Estimates, from a fitted model

compound | ML-estimated mean atomic volume [Å³ per atom]
SrCoBO<sub>4</sub> 11.5
HfAlH6O2F9 10.2
Y2MoTe3S12 (Pnma) 24
SrYb<sub>2</sub>Ce<sub>2</sub>CO<sub>9</sub> 13.9
NbHC<sub>8</sub>N<sub>2</sub>O<sub>3</sub>F<sub>6</sub> 12.9
Sb<sub>11</sub>H<sub>6</sub>NO<sub>18</sub> 14.8
WH<sub>12</sub>C<sub>5</sub>SeS<sub>2</sub>F<sub>3</sub> 11.2
BaN<sub>2.94</sub>O<sub>0.06</sub>Cl 19.5